Estimated by a model fitted to DFT

According to ML-estimated r²SCAN+rVV10, K$_{2}$PdCl$_{4}$(111) (P4/mmm)/Sr$_{2}$PdO$_{3}$(001) (Immm) has a work per unit area to separate the interface into two free surfaces of 0.3 J/m^2. At the ML-estimated r²SCAN+rVV10 level, LaNi$_{2}$(100) (Fd-3m)/Al(111) (Fm-3m) shows a work per unit area to separate the interface into two free surfaces of 2.9 J/m^2. At the ML-estimated r²SCAN+rVV10 level, PdGa(110) (P2$_{1}$3)/Mo$_{3}$Ga(100) (Pm-3n) shows a work per unit area to separate the interface into two free surfaces of 3.7 J/m^2. At the ML-estimated r²SCAN+rVV10 level, Ta$_{3}$B$_{2}$(100) (P4/mbm)/NiSb(10-10) (P6$_{3}$/mmc) shows a work per unit area to separate the interface into two free surfaces of 3 J/m^2. According to ML-estimated r²SCAN+rVV10, TiTc(100) (Pm-3m)/Sc$_{3}$InN(100) (Pm-3m) has a work per unit area to separate the interface into two free surfaces of 4.9 J/m^2. At the ML-estimated r²SCAN+rVV10 level, Al(110) (Fm-3m)/KErTe$_{2}$(0001) (R-3m) (remark: this method failed a lab check: work of separation) shows a work per unit area to separate the interface into two free surfaces of 0.2 J/m^2. According to ML-estimated r²SCAN+rVV10, NbGa$_{3}$(112) (I4/mmm)/Nb$_{2}$GaC(0001) (P6$_{3}$/mmc) has a work per unit area to separate the interface into two free surfaces of 4.2 J/m^2. According to ML-estimated r²SCAN+rVV10, HfTe$_{2}$(0001) (P-3m1)/Rh(100) (Fm-3m) has a work per unit area to separate the interface into two free surfaces of 1.7 J/m^2. According to ML-estimated r²SCAN+rVV10, Cu(111) on N-ended Ti3AlN(111) (antiperovskite structure) (remark: this method has passed no lab check, and failed one on pairs that react) has a reversible work per unit area to separate the interface into two free surfaces of 2.6 J/m^2. According to ML-estimated r²SCAN+rVV10, LiAlSi(110) (F-43m)/SnF$_{3}$(100) (Fm-3m) has a work per unit area to separate the interface into two free surfaces of 1.4 J/m^2. At the ML-estimated r²SCAN+rVV10 level, TaAs(001) (I4$_{1}$md)/Hf(10-10) (P6$_{3}$/mmc) shows a work per unit area to separate the interface into two free surfaces of 4.4 J/m^2. According to ML-estimated r²SCAN+rVV10, Tl(10-11) (P6$_{3}$/mmc)/Rh$_{2}$P(111) (Fm-3m) has a work per unit area to separate the interface into two free surfaces of 1.8 J/m^2.